Machine-learning estimates, not calculations

Q: What does ML-r²SCAN+rVV10 give for P63/mmc Nb2GaC (0001)/I-42m Cu2ZnGeSe4 (101) (remark: this method failed a lab check: work of separation)?
A: The interfacial work of separation is 3.33 J m-2.

Task: estimate the ML-r²SCAN+rVV10 result for Pm-3m FeRh (100)/Fd-3m ZnAl2O4 (100) (remark: this method failed a lab check: work of separation).
Answer: interfacial work of separation 3.07 J m-2

Task: estimate the ML-r²SCAN+rVV10 result for Pm-3m Ni3Ge(111) on P63/mmc Pt2B(10-10).
Answer: interfacial work of separation 3.61 J m-2

Task: estimate the ML-r²SCAN+rVV10 result for Pm-3m NdZn (111)/P42/mnm CrO2 (101).
Answer: interfacial work of separation 3.72 J m-2

Q: What does ML-r²SCAN+rVV10 give for Cmcm ZrSi (001)/Im-3m V (100)?
A: The interfacial work of separation is 3.51 J m-2.

Task: estimate the ML-r²SCAN+rVV10 result for I-4 Ni3P(110) on Pm-3n Nb3Ge(110).
Answer: interfacial work of separation 4.3 J m-2

Task: estimate the ML-r²SCAN+rVV10 result for Pm-3m Fe4N (110)/Fm-3m InTe (110).
Answer: interfacial work of separation 1.88 J m-2

Task: estimate the ML-r²SCAN+rVV10 result for Pm-3m HoTl (111)/P-4m2 CdZnTe2 (001) [zincblende (100)] (remark: this method failed a lab check: work of separation).
Answer: interfacial work of separation 1.6 J m-2

Task: estimate the ML-r²SCAN+rVV10 result for P63/mmc Zr (0001)/R-3m NaN3 (01-12) (remark: this method failed a lab check: work of separation).
Answer: interfacial work of separation 0.97 J m-2

Q: What does ML-r²SCAN+rVV10 give for Pnma SrCaGe (001)/C2/c SnNb2O6 (100)?
A: The interfacial work of separation is 1.47 J m-2.

Task: estimate the ML-r²SCAN+rVV10 result for C2/m TaSb2 (20-1)/Pnma Ni2Ge (100).
Answer: interfacial work of separation 2.03 J m-2

Task: estimate the ML-r²SCAN+rVV10 result for P21/c LaTaO4(100) on Pnma NdRhO3(100).
Answer: interfacial work of separation 1.56 J m-2

Task: estimate the ML-r²SCAN+rVV10 result for I4/mcm V5Si3 (100)/P4/nmm BaZrN2 (001) (remark: this method failed a lab check: work of separation).
Answer: interfacial work of separation 1.82 J m-2

Task: estimate the ML-r²SCAN+rVV10 result for I4/mmm TiH2 (101)/Pm-3m LaPb3 (110).
Answer: interfacial work of separation 1.16 J m-2

Task: estimate the ML-r²SCAN+rVV10 result for R-3c Ga2O3 (0001)/F-43m GaSb (111)A.
Answer: interfacial work of separation 0.76 J m-2

Task: estimate the ML-r²SCAN+rVV10 result for P4/nmm PrOBr (001)/F-43m ZnTe (110).
Answer: interfacial work of separation 0.24 J m-2

Task: estimate the ML-r²SCAN+rVV10 result for I4/mcm TiSb2 (112)/P63/mmc Pm (0001).
Answer: interfacial work of separation 2.44 J m-2

Task: estimate the ML-r²SCAN+rVV10 result for Fm-3m LaH2 (111)/P213 RuSi (100) (remark: this method failed a lab check: work of separation).
Answer: interfacial work of separation 2.78 J m-2

Q: What does ML-r²SCAN+rVV10 give for Pm-3m MgAu (111)/Pm-3m ZrIr3 (100)?
A: The interfacial work of separation is 3.39 J m-2.

Q: What does ML-r²SCAN+rVV10 give for a film of Cr (110) on Sn-terminated CaSnO3 (010) (remark: this method failed a lab check: a work of adhesion's change between two substrates)?
A: The interfacial work of separation is 3.35 J m-2.

Task: estimate the ML-r²SCAN+rVV10 result for I-42d CuInSe2(110) on F-43m LiAlGe(110).
Answer: interfacial work of separation 1.49 J m-2

Q: What does ML-r²SCAN+rVV10 give for CuZn(110) on Nb2O5(111) (B-type pentoxide structure) (remark: this method failed a lab check: a work of adhesion's change between two substrates)?
A: The interfacial work of separation is 0.69 J m-2.

Task: estimate the ML-r²SCAN+rVV10 result for Pnma ZrGe (001)/P-3m1 Pr2O2Se (0001) (remark: this method failed a lab check: work of separation).
Answer: interfacial work of separation 1.57 J m-2

Q: What does ML-r²SCAN+rVV10 give for P63/mmc Ti2GaC (0001)/Fm-3m LaN (100) (remark: this method failed a lab check: work of separation)?
A: The interfacial work of separation is 2.51 J m-2.